# Learned estimates of DFT results for known or invented materials

Calculations on CdSe(0001) contacted by RhSn with ML-r2SCAN meta-GGA yield an interfacial energy γ of 0.8 J/m².
With ML-r2SCAN meta-GGA, we obtain for trigonal CaBa2O3 (space group P-3m1, trigonal) an electron band mass of 0.6 m0.